These calculated values have been blurred a little, so none is exact

monoclinic zirconia, magnesium-scandium pair (Mg_Zr–Sc_Zr) | approximate HSE06 (remark: the host may rearrange around Mg_Zr–Sc_Zr(0); the host may rearrange around Mg_Zr(+1)) | binding energy Eb ((Mg_Zr–Sc_Zr) (q = 0) formed from Mg_Zr (q = +1) + Sc_Zr (q = -1), > 0 is attractive): 0.9 eV
gallium arsenide, sulfur-silicon pair (S_As–Si_Ga) | approximate HSE06 | binding energy Eb ((S_As–Si_Ga) (q = 0) formed from S_As (q = +1) + Si_Ga (q = +1) + 2 e⁻, > 0 is attractive): -0.07 eV
silicon, nitrogen-nitrogen pair (N_Si–N_Si) | approximate HSE06 | binding energy Eb (Fermi energy at the conduction band edge, > 0 is attractive): 1.99 eV
gallium nitride, silicon-fluorine pair (Si_Ga–F_i) | approximate HSE06 (remark: Si_Ga–F_i(+2) can rearrange into a lower defect; F_i can rearrange into a lower defect) | binding energy Eb ((Si_Ga–F_i) (q = +2) formed from Si_Ga (q = +1) + F_i (q = +1), > 0 is attractive): -0.44 eV
4H-silicon carbide, boron-germanium pair (B_C–Ge_Si) | approximate HSE06 | binding energy Eb (Fermi energy at the valence band edge, > 0 is attractive): 0.15 eV
beta-Ga2O3 [C2/m], Mg on Ga's site next to Zn on Ga's site | approximate HSE06 | binding energy Eb ((Mg_Ga–Zn_Ga) (q = -1) formed from Mg_Ga (q = -1) + Zn_Ga (q = 0), > 0 is attractive): 0.05 eV
IGZO [P2/m], vacancy-hydrogen pair (V_In–H_i), an ordered alloy | approximate HSE06 (remark: v_In–H_i(+2) can rearrange into a lower defect; the host may rearrange around v_In–H_i(+2); the host may rearrange around v_In(0)) | binding energy Eb (Fermi energy at the valence band edge, > 0 is attractive): 1.69 eV
hexagonal La2O3 [P-3m1], interstitial O next to interstitial O | approximate HSE06 | binding energy Eb (Fermi energy at mid-gap, > 0 is attractive): 0.84 eV